Sc2Ti2O5Se2 (C2/m) by ML-r2SCAN -> electron polaron effective mass 2.05 m₀
Li2CuNi2O5 (C2/m) by ML-r²SCAN+U -> spin polarization of the current 100 %
Mg2Se3 (Cmc21) by ML-r²SCAN+rVV10 -> vibrational free energy at 200 K 6.1 meV atom⁻¹
As4 Cd1 In2 Si1 (#121) by ML-r²SCAN with spin–orbit coupling -> CB spin splitting 0.0 meV
Cu3 Mn4 O12 Yb1 (#166) by ML-r²SCAN+U -> speed of sound (transverse waves) 3.98 km/s
Li1 O3 Pa1 (#148) by ML-r2SCAN -> modulus of elasticity in tension 87 GPa
Al1 In1 P2 (#115), antisite phosphorus on the aluminum sublattice (PAl), in the growth limit that most favours this defect by ML-r²SCAN with HSE06 band edges (remark: further charges may be stable) -> formation energy in the -1 charge state with the Fermi level at the valence band maximum 3.96 eV
Ca2MgAg2Ga3 (Cm) by ML-r2SCAN -> energy of formation including the spin-orbit interaction -0.38 eV atom⁻¹
amorphous B67Al27Sr6 oxide by ML-r²SCAN+rVV10 (remark: a learned potential made the glass) -> mean cationic coordination number ⟨CN⟩ 3.70
Ga4 Hf3 Ti1 (#221), neutral vacancy on the hafnium sublattice (VHf), Hf-rich limit by ML-r2SCAN -> ΔE_f without atomic relaxation 1.89 eV
Sr3MoN4 (Pmn21) by ML-r2SCAN -> max. piezo charge constant d (shear mode) 62 pC/N
Li3GdMg3Au24 (Cm), neutral Li vacancy by ML-r2SCAN -> change in net spin moment caused by a single vacancy 0.000 μ_B
B1 La1 Os4 (#191) by ML-r2SCAN -> spin polarization at the Fermi level -10 %
ScIn4 (I4/m) by ML-r2SCAN -> elastic stiffness C12 46 GPa
Ca3AuIn4 (I4/mmm) by ML-r2SCAN -> −ε_1/ε_2 at 633 nm 0.76
Cu2 Ga3 Sr1 (#191) by ML-r²SCAN+rVV10 -> universal elastic anisotropy (A_U) 0.121
interface of In0.0625Al0.9375As0.0625P0.9375 with In0.125Al0.75Ga0.125P0.8125Sb0.1875, coherently strained to (001)-oriented Ge by ML-HSE06 with spin–orbit coupling -> estimated E_g(second layer) 1.62 eV
Ni3CdTe4 (P-4m2), Te on Cd's site by ML-r²SCAN+rVV10 with HSE06 band edges (remark: further charges may be stable) -> (+1/0) donor level below the conduction band 0.92 eV
Al1 Ca2 La1 Pd3 Zr1 (#8) by ML-r2SCAN -> figure of merit ρ_0λ 22.3 ×10⁻¹⁶ Ω m²
Sc3Ge6Ga5 (Immm) by ML-r2SCAN -> Fermi-level density of states 0.346 per eV per atom
Ba1 Cu2 Ge1 S4 (#5) by ML-r2SCAN -> estimated direct band gap with SOC 1.37 eV
Pd4 Si14 Yb5 (#14) by ML-r2SCAN -> smallest intraband plasma frequency 1.25 eV
Pd8Al2Bi (Cm) by ML-r2SCAN -> imaginary dielectric function ε_2 (interband only) at 0.5 eV 83
As1 Be1 Ge1 P1 (#24) by ML-r2SCAN -> highest electromechanical coupling constant K² (thickness mode) 0.12 %
C6H6N2S (#8) by ML-r²SCAN with spin–orbit coupling -> spin-splitting parameter α of the conduction band 0.0518 eV Å
Nb2 Ni1 Pt3 (#47) by ML-r2SCAN -> crystal density 15.1 g/cm3
As3 Sb1 Si2 Zn2 (#5), copper substitutional on silicon (CuSi) by ML-r²SCAN, against HSE06's band edges -> ionization energy of the deepest defect level, measured from the nearer band edge 0.441 eV
Al1 Cr9 P3 Pt9 Sb2 (#123) by ML-r2SCAN -> N(E_F) with SOC 0.408 per eV per atom
Y3CuSiSe7 (P63) by ML-r2SCAN -> high-frequency polarizability α_∞ 46.9 Å³ per formula unit
Ir1 Ni1 Ta1 (#85) by ML-r2SCAN -> abs(P(E_F)) 1.9 %
Ni1 Pt1 Ru1 Ta1 (#47) by ML-r2SCAN -> imaginary dielectric function ε_2 (interband only) at 3 eV 29.4
C8H9BCuF6N4 (#125) by ML-r²SCAN+rVV10 shifted to the HSE06 gap -> long-wavelength refractive-index anisotropy 0.101